Neural-network predictions for real and hypothetical materials (not first-principles results).

We ran ML-r²SCAN+rVV10 on Li2YAlS4 (P-1) and found that its formation energy is -1.8 eV per atom.
When neutral V_O in monoclinic GeLi4O6Ti (C2/c) (O-rich) is calculated with ML-DFT-r2SCAN, the formation energy is 5.2 eV.
We ran ML-r²SCAN+rVV10 on monoclinic AlCuMgSe3 (Cm) and found that its mean lattice thermal conductivity with one isotope of each element at 300 K by the Boltzmann equation in r2SCAN is 6 W/(m K).
When Sr8Fe3SnW3O22 (P21/c) is calculated with ML-r²SCAN+U, the mean electron effective mass is 2.4 electron masses.
When a-Si0.93Sr0.07O1.01N0.62 is calculated with an ML model of a learned potential, the density is 2.8 g/cm³.
When orthorhombic Bi6Ca5In2 (Pbam) is calculated with ML-r²SCAN+rVV10, the bulk modulus is 37 GPa.
We ran ML-DFT-r2SCAN on Hf5Mg8Zn8Ga5Cu10 (P3) and found that its bulk modulus is 98 GPa.
When triclinic Mn8O33Sb16 (P1) (for T = 300 K) is calculated with ML-r²SCAN+rVV10, the isotopically pure lattice thermal conductivity is 1.2 W/(m K).
We ran ML-DFT-r2SCAN on amorphous Si67Sr26Ti7 oxide (remark: a learned potential made the glass) and found that its formation energy is -3.1 eV/atom.
We ran ML-DFT-r2SCAN on a-In2O3-SnO2-SiO2 (molar ratio 34.2:40.3:25.5) (remark: a learned potential made the glass) and found that its static dielectric constant is 13.
When monoclinic PtRhSr3 (P21/c) is calculated with ML-DFT-r2SCAN, the plasma frequency is 1.9 eV.
When Ge(110) covered by ScNi2(110) is calculated with ML-r²SCAN+rVV10 (remark: this method failed a lab check), the work of separation is 3.3 J/m².